Machine-learning estimates, not calculations

At the ML-HSE06 level, B_i^-1 in quartz-type GeO2 shows an activation energy for migration of 2.16 eV.
According to estimated r2SCAN, interstitial W carrying total charge 0 in zinc-blende GaAs has an activation energy for migration of 1.19 eV.